Within ML-r2SCAN+rVV10, Ca7Ta3O2 [I4/mmm] is found to have a B_0 of 51.8 GPa. Dilute-limit S incorporation in hexagonal Ru [P63/mmc, No. 194] was studied in ML-r2SCAN, where its enthalpy of dissolution of the solute from its elemental form equals 1.65 eV.